According to ML-r²SCAN+rVV10 with HSE06 band edges, C on P's site in Al4Sb3P (P-43m) (in the growth that favours it most) (remark: further charges may be stable) has a formation energy with Fermi level in mid gap of 1.33 eV.

At the ML-r²SCAN with HSE06 band edges level, indium-site manganese in In<sub>2</sub>O<sub>5</sub>Sr<sub>2</sub> (C2/m) (Δμ at the growth limit of lowest defect ΔH<sub>f</sub>) (remark: further charges may be stable) shows a formation energy with Fermi level in mid gap of 0.52 eV.